According to ML-r²SCAN, MgP (I4₁md) (300 K) has an isotopically pure lattice thermal conductivity of 9 W/(m K).
According to ML-r²SCAN, GaAl₃P₄ (P4̄3m) (300 K) has an isotopically pure lattice thermal conductivity of 52 W/(m K).
According to ML-HSE06, a Cl dopant on an O site in Dy₂O₃ (Ia3̄) (remark: further charges may be stable; 4f levels left out) has a transition level above valence band (+1/0) of 4.9 eV.
According to ML-r2SCAN+rVV10, TiWRe(112) (Cmcm) has a surface energy of 3.7 J/m².
According to ML-HSE06, the (20-3) surface of Fe6As4O15 (P-1) (from the bulk band edges) has an ionization potential of 6.1 eV.
At the ML-r²SCAN level, Hf₂N₂O(0001) (P6₃/mmc) shows an ionization potential of 6.1 eV.
According to ML-r2SCAN+rVV10, Ti (0001) in contact with Ti-terminated Ti₂AlN (0001) (211 MAX type) (remark: this method failed a lab check) has a work of separation of 4.7 J/m².
At the ML-r2SCAN+rVV10 level, a neutral vacancy on the P sublattice in Lu₄In₂Sb₅P (P3m1) (under phosphorus-rich conditions) shows a formation energy of 3.2 eV.
At the ML-r²SCAN level, YMgAg (P6̄2m) shows a resistivity at 300 K of 37 μΩ cm.
According to ML-r²SCAN, Y₅Sc₅Ti₄Mn₆Sn₅ (P6̄m2) has a shear modulus of 45 GPa.
According to ML-r²SCAN, Sc₄Er (Imma) has a plasma frequency of 2.2 eV.
At the ML-r2SCAN+rVV10 with HSE06 band edges level, a Se dopant on a Sb site in Cs₃InSbAs (Ima2) (at the chemical potential limit most favorable to the defect) (remark: further charges may be stable) shows a formation energy with Fermi level in mid gap of 0.7 eV.
At the ML model of a dielectric-dependent hybrid + spin-orbit coupling level, CsSbO3/Ba0.5Sr0.5TiO3 on LaScO3(001) (remark: this method failed a lab check) shows a hole barrier from the first layer into the second of -0.5 eV.
According to ML-r²SCAN, YAl₂P₄ (Fddd) has a bulk modulus of 79 GPa.
According to an ML model of a dielectric-dependent hybrid + spin-orbit coupling, SrHfO3/KNbO3 on Sr0.5Ca0.5SnO3(001) (remark: this method failed a lab check) has a hole barrier from the first layer into the second of -0.4 eV.
According to ML-r2SCAN+rVV10 with HSE06 band edges, a film of rhombohedral GeTe (112̄0) on rhombohedral AgInO₂ (011̄2) has a valence offset (film less substrate) of 1.8 eV.
According to ML-r²SCAN, HfAlGa (P6̄2m) has a shear modulus of 65 GPa.
At the ML-HSE06 + spin-orbit coupling level, the InAsP (P content 43.75%)–In₀.₄₃₇₅Al₀.₃₇₅Ga₀.₁₈₇₅As heterointerface, coherently strained to (001)-oriented InP (remark: this method failed a lab check) shows a hole barrier from the first layer into the second of 0.1 eV.
At the ML-r²SCAN level, YGa₄GeO₉ (P2/c) shows a predicted band gap of 0.5 eV.
At the ML-r²SCAN level, Cu₆TaNbSe₈ (F4̄3m) shows a static dielectric constant of 7.
At the ML-PBEsol level, YMgB4 (R-3) shows a shear modulus of 123 GPa.
According to ML-r²SCAN, Sr₂SiAg₃Sn₆Ru₂ (P4₂/m) has a plasma frequency of 2.8 eV.
According to ML-r²SCAN, an isolated Ni impurity in Au has a heat of solution from its element of 0.5 eV.
According to ML-HSE06, Sr₂ZnScO₅ (Cmc2₁) has a predicted band gap of 0.1 eV.
According to ML-HSE06, Be₄PaAl₄ (I4₁/amd) has a predicted band gap of 0.0 eV.
At the ML-r²SCAN level, Ga/AlGaAs₂ (001) shows an interface energy of 0.6 J/m².
According to ML-RPBE, Nb₂SiB₂(100) (Pmmn) has an adsorption energy of H by RPBE of -0.6 eV.
According to ML-r2SCAN with HSE06's shift, InSe glass (atomic ratio In:Se = 21:79) (remark: a learned potential made the glass; this method failed a lab check) has a predicted Tauc gap of 1.3 eV.
According to ML-r2SCAN+rVV10, ScTiSb (P6₃/mmc) has a formation energy of -0.7 eV per atom.
At the ML-r²SCAN level, GdZn₃O₄ (P1̄) shows a mean electron effective mass of 0.4 electron masses.
At the ML-r2SCAN with HSE06 band edges level, N vacancy in Hf11MoN16 (P2) (in the growth that favours it most) (remark: further charges may be stable) shows a formation energy with Fermi level in mid gap of 1.1 eV.
At the ML-r2SCAN+rVV10 level, C₁₃H₁₀CrO₅(112̄) (P1̄) shows a surface energy of 0.1 J/m².